Approximate values from a learned model for known or invented materials

With ML-DFT-r2SCAN, we obtain for ZnSe2O5 (P42/nbc) a bulk modulus of 61 GPa.
With ML-DFT-r2SCAN, we obtain for amorphous Si85Zr15 oxynitride with 87% N (remark: a learned potential made the glass) a static dielectric constant of 10.6.
With ML-r²SCAN+rVV10, we obtain for the Pt (111)/BeAl2O4 (101) interface (remark: this method failed a lab check) a work of separation of 1.22 J/m².
Calculations on V at infinite dilution in cubic rhodium metal (Rh) (Fm-3m, No. 225) with ML-DFT-r2SCAN yield a heat of solution from its element of -1.73 eV.